Estimates for ideal, clean interfaces

| Crystal | Method | Remark | W_sep [J/m²] |
|---|---|---|---|
| Im3̄m Mo(111) on Fd3̄m Si(110) | ML-estimated r2SCAN+rVV10 | this method failed a lab check: work of separation | 3.9 |
| P4₂/nmc ZrO₂(001) on P4/mmm K₂PtCl₄(001) | ML-estimated r2SCAN+rVV10 | - | 0.2 |
| Pm-3m LaPd3(100) on P4/mmm FePt(001) | ML-estimated r2SCAN+rVV10 | - | 4.1 |
| film of K(110) on MnP-structured PtSi(111) | ML-estimated r2SCAN+rVV10 | this method has passed no lab check, and failed one on pairs that react | 1.3 |
| Fm3̄m AcH₂(111) on Fm3̄m Ag(110) | ML-estimated r2SCAN+rVV10 | - | 1.6 |
| I4/mcm Ta₂B(101) on Fm3̄m ScAs(100) | ML-estimated r2SCAN+rVV10 | - | 2.8 |
| Pnma Ir2Si(100) on F-43m AlAs(110) | ML-estimated r2SCAN+rVV10 | this method failed a lab check: work of separation | 3 |
| Cmcm VB(010) on Cmcm CaTi₂O₄(010) | ML-estimated r2SCAN+rVV10 | - | 3.3 |
| Fm-3m Cu(110) on P-31c Ti6O(10-10) | ML-estimated r2SCAN+rVV10 | - | 4.4 |
| Fd3̄m LuIr₂(110) on P4/nmm ZrS(001) | ML-estimated r2SCAN+rVV10 | - | 2.6 |
| Cmcm Pd₃Te₂(010) on P4̄m2 AlInP₂(100) [zincblende (110)] | ML-estimated r2SCAN+rVV10 | this method failed a lab check: work of separation | 1.4 |
| P6₃/mcm Sc₅Ge₃(101̄0) on Cmcm Al₂TiO₅(010) | ML-estimated r2SCAN+rVV10 | this method failed a lab check: work of separation | 1.9 |
| Pm3̄n V₃Ge(100) on Pm3̄n Mo₃Si(100) | ML-estimated r2SCAN+rVV10 | - | 5 |
| Imm2 Cu2GeTe3(010) on R-3m NiCl2(0001) | ML-estimated r2SCAN+rVV10 | this method failed a lab check: work of separation | 0.2 |
| Fm3̄m LaBi(100) on Fd3̄m LaPt₂(111) | ML-estimated r2SCAN+rVV10 | - | 1.7 |
| Pm3̄m KMgF₃(100) on P4/nmm AgLaOS(102) | ML-estimated r2SCAN+rVV10 | - | 1 |